Estimates, from a fitted model

For each compound: ML-estimated band-gap energy [electronvolts]; ML-estimated Young modulus [GPa]; ML-estimated bulk modulus B [GPa]
Mg$_{0.9118}$Co$_{0.0582}$Ga$_{1.98}$O$_{4}$ = 4.5 230 190
Cu$_{0.27}$Ga$_{1.73}$O$_{3}$ [#12] = 3.3 200 187
Al$_{2}$Ge$_{6}$Be$_{3}$O$_{18}$ = 6.5 170 154
PtC$_{2}$N$_{2}$ = 3.3 33 27.3
TeSn2Se = 0.42 44 38.6
Zn0.1Mn0.9Ga2Se4 = 2.5 55 44.2
Cs$_{2}$AgBiBr$_{5.85}$I$_{0.15}$ = 2.2 23 23.4
Tl2Sn0.9Ge0.1As2S6 = 1.7 32 24.4
Li2Nb6I6O31 = 3.4 79 49.9
CuYbS0.3O1.7 = 2.7 120 122
SiZn$_{0.2}$Mn$_{0.8}$N$_{2}$ [#33] = 3.7 240 183
Cd$_{0.9991}$V$_{0.0009}$Se = 1.8 42 53
Dy3In0.5Ge0.98Si0.02S7 = 2.4 80 70
Co$_{0.99}$Ni$_{0.01}$Sb$_{3}$ = 0.27 150 96
Cs0.89K0.11SnF3 = 4.2 23 16.9
In$_{1.92}$Y$_{0.08}$O$_{3}$ = 3.6 170 177
YNiSb$_{0.94}$As$_{0.06}$ = 0.17 140 97
CuHfN$_{2}$ = 1.5 220 192
La3BiW2O12 = 3.3 130 122
Na$_{3}$MgB$_{5}$O$_{10}$ = 4.5 77 53
ZrNiO$_{3}$ = 3.6 230 185
Be$_{3}$Li$_{2}$Si$_{2}$S$_{8}$ = 4.3 75 50.0
Rb2NaScCdI8 = 2.7 17 13.3
Cd$_{0.21}$Zn$_{0.79}$Te = 2.0 55 47.5
Mg$_{2}$SiS$_{4}$ = 4.3 80 60
Eu3Bi2(SeCl4)2 = 2.2 38 32.0
Al0.03Ga2.97Se3As = 1.9 67 46.3
CsGePr$_{0.9}$La$_{0.1}$Se$_{4}$ = 2.3 30 20.6
BaAl$_{0.95}$Fe$_{0.05}$BO$_{3}$F$_{2}$ = 3.9 100 76
Ge0.09Pb0.9Se0.91S0.1 = 0.30 61 48.2
Sr$_{2}$V$_{4}$Te$_{3}$O$_{18}$ = 2.5 75 56
SrCe2Te4 = 1.4 54 41.2